ML-r²SCAN and r²SCAN+rVV10 predicts that Sr₂VO₄Br (Pbcm) has a static dielectric constant of 9.2.
ML-r²SCAN with HSE06's shift gives amorphous silicon titanium zinc phosphorus oxide (Ti/(Si+Ti+Zn+P) = 0.25, Zn/(Si+Ti+Zn+P) = 0.24, P/(Si+Ti+Zn+P) = 0.13) (remark: a learned potential made the glass; this method failed a lab check) a predicted Tauc gap of 4.54 eV.